Learned estimates of DFT results for real and hypothetical materials.

| crystal | method | remark | work of separation [J/m²] |
|---|---|---|---|
| tetragonal Cr5B3(101)/hexagonal Cr2AlC(0001) | ML-r2SCAN+rVV10 | this method failed a lab check | 5.94 |